Throughout this document, values are a machine-learned model's estimates of what the named functional would produce, not calculations or measurements. Some random noise has been added.

The table lists the ML-predicted HSE total vacancy-dopant binding energy for a vacancy with two Te and two S on neighbouring lattice sites in Si-I (remark: all defects neutral) as about 11.19 eV.
ML-predicted r²SCAN puts the interface segregation energy (referenced to the dopant inside the semiconductor, negative if the best interface site attracts it) for one tin atom in place of a host Si atom at the junction of Er and Si(111) (remark: an idealized interface) at -0.2 eV.
The ML-predicted HSE result for the binding energy (isolated defects minus complex) for neutral pair from neutral constituents of a nearest-neighbor O_Si–Al_i pair in diamond cubic Si is 3.9 eV.
Method: ML-predicted r²SCAN; property: work of separation after relaxation; structure: the Os(0001)/B-terminated aluminium diboride-type NbB2(0001) interface after the addition of 3.4 aluminum atoms per square nanometre (remark: not checked against measurements); value: 1.6 J m⁻².
[ML-predicted HSE] The E_bind (> 0 is attractive) for neutral pair from neutral constituents for interstitial Fe next to interstitial Mn in wurtzite AlN (P63mc) is 0.9 eV.
ML-predicted HSE puts the pair binding energy (neutral pair from neutral constituents, positive means attraction) for the palladium–vacancy complex (Pd_{i}–Va_{O}) in sinoite (Si2N2O) at about 3.7 eV.
The short answer is that the ML-predicted r²SCAN interfacial segregation energy (energy at the preferred interface site, taking the semiconductor interior as zero) for interstitial sulfur at the interface that Si(001) forms with a-Ga2O3 (remark: an idealized interface; a learned potential made the glass) is about -2.8 eV.
With the ML-predicted HSE functional, the E_b (positive if bound) for neutral defects for N on O's site next to interstitial vanadium in rutile TiO2 (P42/mnm) works out to 3.2 eV.
The separation energy per unit area (after relaxation, impurity kept on the side that minimizes the energy) for Mg(0001) on rhombohedral MoB2-type MoB2(10-14) with nitrogen at an areal density of 8.6 nm^-2 trapped beneath the film (remark: not checked against measurements), according to ML-predicted r²SCAN, is 2.1 J m⁻².
When one manganese atom in an interstitial position in the interfacial region of a-SiO1.22N0.52/Si(001) (remark: an idealized interface; a learned potential made the glass) is treated with ML-predicted r²SCAN, the segregation energy is about -0.1 eV.
Based on ML-predicted r²SCAN, the best-site segregation energy for the Li_i defect in the interfacial region of Mo/Si(001) (remark: an idealized interface) is estimated at -0.8 eV.
Method: ML-predicted HSE; property: incremental interstitial binding energy; structure: hafnium at an interstitial site added to the vacancy-centred Zn4V cluster in diamond cubic silicon (remark: all defects neutral); value: 2.42 eV.
As for substitutional sulfur at an interface site in the TaRh3 (relaxed from COD 1537859)/Si(110) stack (remark: an idealized interface), the segregation energy per atom (most stable interface position minus a position inside the semiconductor) with ML-predicted r²SCAN comes out at -2.2 eV.
Based on ML-predicted r²SCAN, the dopant segregation energy (best interface site relative to the semiconductor interior, negative if the interface is preferred) for the TaGe2 (CrSi2 type)/Si(110) heterointerface hosting the nitrogen interstitial (remark: an idealized interface) is estimated at -2.3 eV.
Result for the Al_Ge substitutional defect at the interface that Ge(111) forms with Tl (remark: an idealized interface), ML-predicted r²SCAN level, best-site segregation energy: -0.05 eV.
